Surrogate-model predictions

surrogate r2SCAN+rVV10 gives a film of orthorhombic BeSiN2 (010) on orthorhombic Ca2Si (100) a work of separation of 1.8 J/m².
surrogate r2SCAN+rVV10 predicts that a film of hexagonal Re (10-10) on cubic InSb (110) (remark: this method failed a lab check: work of separation) has a work of separation of 2.2 J/m².